According to ML-r2SCAN+U, triclinic CuCo2(AsO4)2 in P-1, No. 2 (remark: without LO-TO splitting) has a highest Γ-point phonon frequency of 867 cm⁻¹.

According to ML-r2SCAN+rVV10, amorphous Nb52Si25Ti23 oxide (remark: a learned potential made the glass) has a modulus of elasticity in tension of 72 GPa.

According to ML-hybrid DFT (HSE06), Ca2SiS4 in P21/m has a predicted bandgap energy of 3.73 eV.

At the ML-r2SCAN+rVV10 with HSE06 band edges level, a Pd(100) [Fm-3m]/NdAlO3(11-20) [R-3c] Schottky contact, lattice match 3 (remark: this method failed a lab check; 4f levels left out) shows an electron injection barrier of 2.44 eV.

According to ML-hybrid DFT (HSE06), monoclinic AgSb2As2S2O15 in Cm, No. 8 has a predicted bandgap energy of 1.40 eV.

At the ML-DFT (r2SCAN) level, a neutral vacant La site in trigonal SrLa2Y3Ag3As6 in P31m, No. 157 (μ_La at the La-rich limit) shows an E_f of 4.69 eV.

According to ML-r2SCAN with HSE06's shift, amorphous Hf60Ge15In14W11 oxide (remark: a learned potential made the glass; this method failed a lab check) has a predicted optical band gap (Tauc) of 4.31 eV.

At the ML-DFT (r2SCAN) level, the monoclinic LaIn2AlS6 (110) surface in C2/c, No. 15 shows an ionization energy of 6.51 eV.

At the ML-DFT (r2SCAN) level, amorphous SiO2/HfO2 with a mixed-oxide dipole layer (50% Ho, 50% Ti) (remark: a learned potential made the glass; this method failed a lab check; the HfO2 is largely crystalline) shows a ΔVt of -0.169 V.

At the ML-r2SCAN+rVV10 with HSE06 band edges level, Sm on Cd's site in Cd2ZnSe3 in Imm2 (remark: further charges may be stable; 4f levels left out) shows a (+/0) donor level above the valence band of 1.70 eV.

At the ML-r2SCAN+rVV10 level, amorphous Si52Co48 oxide (remark: a learned potential made the glass) shows a ΔE_form of -2.48 eV/atom.

According to ML-hybrid DFT (HSE06), a vacant S site in tetragonal BaS3 in P-421m, No. 113 (remark: further charges may be stable) has a (0/-) acceptor level above the valence band of 2.27 eV.